Estimates for ideal, clean interfaces

ErSb(100) [Fm-3m]/LiO(10-12) [P63/mmc] stack by ML-predicted r2SCAN+rVV10 (remark: this method failed a lab check: work of separation) → interface separation energy 2.51 J/m^2
Co2Si(100) [Pnma]/Lu2Si2O7(110) [C2/m] stack by ML-predicted r2SCAN+rVV10 (remark: this method failed a lab check: work of separation) → interface separation energy 1.69 J/m^2
Nb(110)/C(111) (diamond structure) stack by ML-predicted r2SCAN+rVV10 (remark: this method failed its lab check) → work of interfacial separation per unit area 2.98 J/m^2
Nb(110)/Si3N4(0001) (β-silicon nitride structure) stack by ML-predicted r2SCAN+rVV10 (remark: this method failed its lab check) → work of interfacial separation per unit area 3.4 J/m^2
Pm-3m PrHg(110) on Ibam V6Si5(011) by ML-predicted r2SCAN+rVV10 → interface separation energy 2.38 J/m^2
P63/mmc Nb2AlC(10-10) on Im-3m Li(110) by ML-predicted r2SCAN+rVV10 → interface separation energy 1.6 J/m^2
AuZn(110) [Pm-3m]/NbSb2(20-1) [C2/m] stack by ML-predicted r2SCAN+rVV10 → interface separation energy 1.37 J/m^2
HoTl(110) [Pm-3m]/HfZrO4(001) [P-1] [baddeleyite (001)] stack by ML-predicted r2SCAN+rVV10 (remark: this method failed a lab check: work of separation) → interface separation energy 1.86 J/m^2
WB(001) [I41/amd]/V3Si(100) [Pm-3n] stack by ML-predicted r2SCAN+rVV10 → interface separation energy 4.37 J/m^2
Mg(0001)/ZnGa2O4(001) (spinel type) stack by ML-predicted r2SCAN+rVV10 (remark: this method failed a lab check: a work of adhesion's change between two substrates) → work of interfacial separation per unit area 1.24 J/m^2
Fm-3m HgF2(110) on Amm2 BaTiO3(010) by ML-predicted r2SCAN+rVV10 → interface separation energy 2.21 J/m^2
TaAs(001) [I41md]/WSi2(001) [I4/mmm] stack by ML-predicted r2SCAN+rVV10 → interface separation energy 4.58 J/m^2
ZrRu(110) [Pm-3m]/NbAu2(10-10) [P6/mmm] stack by ML-predicted r2SCAN+rVV10 → interface separation energy 4.97 J/m^2
YbIn(111) [Pm-3m]/BN(0001) [P63/mmc] stack by ML-predicted r2SCAN+rVV10 (remark: this method failed a lab check: work of separation) → interface separation energy 0.48 J/m^2
Pm-3n Nb3Ge(110) on P63/mmc Re(0001) by ML-predicted r2SCAN+rVV10 → interface separation energy 4.76 J/m^2
SrZn2As2(10-11) [P-3m1]/AlAs(110) [F-43m] stack by ML-predicted r2SCAN+rVV10 → interface separation energy 0.52 J/m^2
Sr3SiO(100) [Pnma]/BeTe(110) [F-43m] stack by ML-predicted r2SCAN+rVV10 → interface separation energy 0.62 J/m^2
P-3m1 Co2AlSi2(01-11) on Fd-3m LaPt2(111) by ML-predicted r2SCAN+rVV10 → interface separation energy 2.84 J/m^2
YGe(001) [Cmcm]/LaSe(100) [Fm-3m] stack by ML-predicted r2SCAN+rVV10 → interface separation energy 1.08 J/m^2
In(110) [I4/mmm]/Ti2AlN(0001) [P63/mmc] stack by ML-predicted r2SCAN+rVV10 → interface separation energy 2.98 J/m^2
Zn(0001) [P63/mmc]/BaSiN2(010) [Cmce] stack by ML-predicted r2SCAN+rVV10 (remark: this method failed a lab check: work of separation) → interface separation energy 0.51 J/m^2
Fd-3m TiW(111) [bcc (111)] on P63/mmc Ta2GaC(0001) by ML-predicted r2SCAN+rVV10 → interface separation energy 4.91 J/m^2
TbMg(110) [Pm-3m]/MgS(100) [Fm-3m] stack by ML-predicted r2SCAN+rVV10 (remark: this method failed a lab check: work of separation) → interface separation energy 0.93 J/m^2
C2/c Y2GeO5(20-1) on F-43m CdTe(110) by ML-predicted r2SCAN+rVV10 → interface separation energy 0.57 J/m^2